Output of a DFT surrogate for possibly hypothetical materials.

Cu3Au(111)/rhombohedral MoB2-type MoB2(10−14) stack | ML-r2SCAN+rVV10 (remark: this method failed a lab check) | work of separation W_sep: 2.98 J/m²
Pb(111) on Ta2Si(101) (CuAl2 structure) | ML-r2SCAN+rVV10 (remark: this method failed a lab check) | work of separation W_sep: 2.03 J/m²
Sr(111)/Al2O3(11−20) (corundum type) stack | ML-r2SCAN+rVV10 (remark: this method failed a lab check) | work of separation W_sep: 1.27 J/m²
Sc(0001)/Co2Si-type Ni2Si(100) stack | ML-r2SCAN+rVV10 (remark: this method failed a lab check) | work of separation W_sep: 4.08 J/m²
TiAl(101)/C-terminated antiperovskite-type Ti3AlC(111) stack | ML-r2SCAN+rVV10 (remark: this method failed a lab check) | work of separation W_sep: 4.53 J/m²
Cd(0001)/Ti-terminated 312 MAX-type Ti3SiC2(0001) stack | ML-r2SCAN+rVV10 (remark: this method failed a lab check) | work of separation W_sep: 2.93 J/m²
TiN(001)/MnP-type NiGe(210) stack | ML-r2SCAN+rVV10 (remark: this method failed a lab check) | work of separation W_sep: 1.46 J/m²
Os(0001)/Al-terminated 211 MAX-type Ti2AlN(0001) stack | ML-r2SCAN+rVV10 (remark: this method failed a lab check) | work of separation W_sep: 4.78 J/m²
Zn(0001) on SnO2(110) (rutile structure) | ML-r2SCAN+rVV10 (remark: this method failed a lab check) | work of separation W_sep: 1.12 J/m²
Sr(111)/lithium metasilicate-type Li2SiO3(100) stack | ML-r2SCAN+rVV10 (remark: this method failed a lab check) | work of separation W_sep: 0.44 J/m²
In(101)/Al-terminated 211 MAX-type Ta2AlC(0001) stack | ML-r2SCAN+rVV10 (remark: this method failed a lab check) | work of separation W_sep: 1.84 J/m²
Al(001) on MoO2(010) (tugarinovite structure) | ML-r2SCAN+rVV10 (remark: this method failed a lab check) | work of separation W_sep: 2.43 J/m²
Cd(0001)/monoclinic tungsten trioxide-type WO3(−101) stack | ML-r2SCAN+rVV10 (remark: this method failed a lab check) | work of separation W_sep: 0.56 J/m²
Rh(001)/Ca-terminated orthorhombic perovskite-type CaTiO3(010) stack | ML-r2SCAN+rVV10 (remark: this method failed a lab check) | work of separation W_sep: 1.36 J/m²
Os(0001) on NbN(001) (rock salt structure) | ML-r2SCAN+rVV10 (remark: this method failed a lab check) | work of separation W_sep: 3.53 J/m²
Ni(111)/B-terminated aluminium diboride-type ZrB2(0001) stack | ML-r2SCAN+rVV10 (remark: this method failed a lab check) | work of separation W_sep: 5.27 J/m²
La(111)/zircon-type YPO4(100) stack | ML-r2SCAN+rVV10 (remark: this method failed a lab check) | work of separation W_sep: 1.07 J/m²
Pb(001)/C49-type ZrSi2(001) stack | ML-r2SCAN+rVV10 (remark: this method failed a lab check) | work of separation W_sep: 1.14 J/m²
K(110)/zircon-type ZrSiO4(101) stack | ML-r2SCAN+rVV10 (remark: this method failed a lab check) | work of separation W_sep: 0.86 J/m²
Al(111)/monazite-type LaPO4(001) stack | ML-r2SCAN+rVV10 (remark: this method failed a lab check) | work of separation W_sep: 0.64 J/m²
Au(001)/berlinite-type AlPO4(10−12) stack | ML-r2SCAN+rVV10 (remark: this method failed a lab check) | work of separation W_sep: 0.43 J/m²
Pd(111)/fluorite-type CoSi2(110) stack | ML-r2SCAN+rVV10 (remark: this method failed a lab check) | work of separation W_sep: 4.32 J/m²
Pt3Sn(111)/HfO2(001) (tetragonal zirconia type) stack | ML-r2SCAN+rVV10 (remark: this method failed a lab check) | work of separation W_sep: 0.87 J/m²
Mo(110)/rhenium diboride-type ReB2(10−10) stack | ML-r2SCAN+rVV10 (remark: this method failed a lab check) | work of separation W_sep: 5.57 J/m²
Pt(001)/FeSi-type CoSi(001) stack | ML-r2SCAN+rVV10 (remark: this method failed a lab check) | work of separation W_sep: 4.44 J/m²
Re(0001)/anti-rutile-type Ti2N(111) stack | ML-r2SCAN+rVV10 (remark: this method failed a lab check) | work of separation W_sep: 3.87 J/m²
Nb(110)/TiSi2(111) (C54 type) stack | ML-r2SCAN+rVV10 (remark: this method failed a lab check) | work of separation W_sep: 3.99 J/m²
Bi(0001)/rock salt-type KBr(001) stack | ML-r2SCAN+rVV10 (remark: this method failed a lab check) | work of separation W_sep: 0.20 J/m²
Pt3Sn(111)/TiAl-terminated antiperovskite-type Ti3AlN(001) stack | ML-r2SCAN+rVV10 (remark: this method failed a lab check) | work of separation W_sep: 4.04 J/m²
Zn(0001)/antifluorite-type Li2O(111) stack | ML-r2SCAN+rVV10 (remark: this method failed a lab check) | work of separation W_sep: 0.54 J/m²
Ru(0001)/α-MoB-type WB(112) stack | ML-r2SCAN+rVV10 (remark: this method failed a lab check) | work of separation W_sep: 4.99 J/m²
Rh(111) on WC-ended W2C(110) (ζ-Fe2N structure) | ML-r2SCAN+rVV10 (remark: this method failed a lab check) | work of separation W_sep: 4.89 J/m²